ML estimates for known or invented materials (not calculations).

amorphous Si35Al23Y22B20 oxide | ML-r²SCAN+rVV10 (remark: a learned potential made the glass) | energy of formation -3.14 eV/atom
amorphous W70Ir24Pt6 | ML-DFT-r2SCAN (remark: a learned potential made the glass) | energy of formation 0.17 eV/atom
amorphous Hf48Zr31Mg21 oxide | ML-r²SCAN+rVV10 (remark: a learned potential made the glass) | energy of formation -3.58 eV/atom
amorphous B37Al32Mo19Ga12 oxide | ML-r²SCAN+rVV10 (remark: a learned potential made the glass) | energy of formation -2.60 eV/atom